Learned estimates of DFT results for possibly hypothetical materials.

Pd2ZrHf (Pmc2_1) was studied in ML-DFT (r2SCAN), where its absorption of a small sphere in water (400 to 700 nm) equals 16.9 μm²/μm³.
CoSc2As3S5 (P-1) was studied in ML-DFT (PBEsol), where its magnetisation equals 0.005 T.